# Neural-network predictions for materials that may not exist (not first-principles results)

With ML-r²SCAN+rVV10, we obtain for Fr3CsLi2Y2I12 (P-3m1) a predicted band gap volume deformation potential of 1.52 eV.
With ML-r²SCAN+U, we obtain for BaCoSb2O8 (P4/mmm) a predicted band gap volume deformation potential of -0.36 eV.
Calculations on Sr2Hf7Hg2As5O30 (P-1) with ML-r²SCAN yield a predicted band gap volume deformation potential of -1.69 eV.
Calculations on Y2GeTe4 (C2/m) with ML-r²SCAN+rVV10 yield a predicted band gap volume deformation potential of 2.58 eV.
With ML-r²SCAN, we obtain for MgZnGe2As4 (P21) a predicted band gap volume deformation potential of -5.81 eV.
Calculations on Y2GeO4(ZrO3) (P-1) with ML-r²SCAN yield a predicted band gap volume deformation potential of -3.69 eV.
With ML-r²SCAN, we obtain for TaErO4 (I41/amd) (remark: 4f levels left out) a predicted band gap volume deformation potential of -0.52 eV.
With ML-r²SCAN, we obtain for SrMg2O3 (C222) a predicted band gap volume deformation potential of -5.27 eV.
Calculations on C14Li26N2Cl12Zn (P-1) with ML-r²SCAN+rVV10 yield a predicted band gap volume deformation potential of 0.32 eV.
With ML-r²SCAN, we obtain for AgRhS2 (P63/mmc) a predicted band gap volume deformation potential of 0.77 eV.
With ML-r²SCAN+rVV10, we obtain for Ca6AsP2N (P21/c) a predicted band gap volume deformation potential of -1.32 eV.
With ML-r²SCAN, we obtain for In(TeO3)F (Pnna) a predicted band gap volume deformation potential of 0.13 eV.